ML estimates for possibly hypothetical materials (not calculations)

Calculations on Cu(111) on Al-ended Ta2AlC(0001) (211 MAX structure) with ML-r²SCAN+rVV10 (remark: this method failed a lab check) yield a work of separation of 3.60 J/m².
With ML-r²SCAN+rVV10, we obtain for Al(001) in contact with Hf-terminated HfB₂(0001) (remark: this method failed a lab check) a work of separation of 3.95 J/m².
With ML-r²SCAN+rVV10, we obtain for Ag(111) in contact with InTaO₄(−111) (remark: this method failed a lab check) a work of separation of 0.85 J/m².
Calculations on Cr(110) on CoSi(001) (FeSi structure) with ML-r²SCAN+rVV10 (remark: this method failed a lab check) yield a work of separation of 4.06 J/m².
Calculations on Fe(110) in contact with TaN-terminated Ta₂N(11−21) with ML-r²SCAN+rVV10 (remark: this method failed a lab check) yield a work of separation of 4.28 J/m².
With ML-r²SCAN+rVV10, we obtain for Ir(001) in contact with TeO₂(101) (remark: this method failed a lab check) a work of separation of 1.44 J/m².
Calculations on Cu(001) in contact with C49-type TiSi₂(010) with ML-r²SCAN+rVV10 (remark: this method failed a lab check) yield a work of separation of 3.12 J/m².
With ML-r²SCAN+rVV10, we obtain for Fe(110) in contact with IrO₂(110) (remark: this method failed a lab check) a work of separation of 3.59 J/m².
Calculations on Al(111) in contact with Mo₂N(101) with ML-r²SCAN+rVV10 (remark: this method failed a lab check) yield a work of separation of 3.15 J/m².
With ML-r²SCAN+rVV10, we obtain for Al(001) in contact with SrHfO₃(001) (remark: this method failed a lab check) a work of separation of 1.39 J/m².
Calculations on Rh(001) in contact with B-terminated ZrB₂(0001) with ML-r²SCAN+rVV10 (remark: this method failed a lab check) yield a work of separation of 5.79 J/m².
With ML-r²SCAN+rVV10, we obtain for La(001) in contact with C-terminated W₂C(110) (remark: this method failed a lab check) a work of separation of 3.15 J/m².
With ML-r²SCAN+rVV10, we obtain for Ru(0001) on CoSi(001) (FeSi structure) (remark: this method failed a lab check) a work of separation of 4.39 J/m².
Calculations on Ir(111) in contact with corundum-type In₂O₃(11−20) with ML-r²SCAN+rVV10 (remark: this method failed a lab check) yield a work of separation of 1.85 J/m².
Calculations on RuAl(110) in contact with Ca-terminated CaTiO₃(010) with ML-r²SCAN+rVV10 (remark: this method failed a lab check) yield a work of separation of 1.13 J/m².
Calculations on Cd(0001) in contact with VSi-terminated V₃Si(001) with ML-r²SCAN+rVV10 (remark: this method failed a lab check) yield a work of separation of 2.22 J/m².
With ML-r²SCAN+rVV10, we obtain for Pt(111) in contact with MoSi₂(110) (remark: this method failed a lab check) a work of separation of 4.66 J/m².
Calculations on Al3Sc(111) on HfN(001) (rock salt structure) with ML-r²SCAN+rVV10 (remark: this method failed a lab check) yield a work of separation of 2.17 J/m².
Calculations on Ru(0001) in contact with WB(112) with ML-r²SCAN+rVV10 (remark: this method failed a lab check) yield a work of separation of 4.99 J/m².
With ML-r²SCAN+rVV10, we obtain for Pb(001) on N-ended Ta2N(11−21) (ε-Fe2N structure) (remark: this method failed a lab check) a work of separation of 0.94 J/m².
With ML-r²SCAN+rVV10, we obtain for Ba(110) in contact with Ta₂C(0001) (remark: this method failed a lab check) a work of separation of 1.99 J/m².
With ML-r²SCAN+rVV10, we obtain for Ce(001) in contact with Li₂O(111) (remark: this method failed a lab check) a work of separation of 0.62 J/m².
Calculations on Pd(111) in contact with Sr-terminated SrSnO₃(010) with ML-r²SCAN+rVV10 (remark: this method failed a lab check) yield a work of separation of 1.05 J/m².
Calculations on Ti(0001) in contact with Mo₂C(111) with ML-r²SCAN+rVV10 (remark: this method failed a lab check) yield a work of separation of 4.79 J/m².
Calculations on V(110) in contact with bixbyite-type In₂O₃(110) with ML-r²SCAN+rVV10 (remark: this method failed a lab check) yield a work of separation of 3.72 J/m².
Calculations on Pb(001) in contact with Pt₂Si(101) with ML-r²SCAN+rVV10 (remark: this method failed a lab check) yield a work of separation of 1.69 J/m².
With ML-r²SCAN+rVV10, we obtain for Cu(111) in contact with rutile-type TiO₂(100) (remark: this method failed a lab check) a work of separation of 0.72 J/m².
With ML-r²SCAN+rVV10, we obtain for Ga(010) in contact with Ni₂Si(101) (remark: this method failed a lab check) a work of separation of 2.74 J/m².
Calculations on W(110) in contact with CaCO₃(10−14) with ML-r²SCAN+rVV10 (remark: this method failed a lab check) yield a work of separation of 0.85 J/m².
Calculations on Pt(111) in contact with RuB₂(210) with ML-r²SCAN+rVV10 (remark: this method failed a lab check) yield a work of separation of 3.87 J/m².
With ML-r²SCAN+rVV10, we obtain for Mo(110) in contact with VB(111) (remark: this method failed a lab check) a work of separation of 5.39 J/m².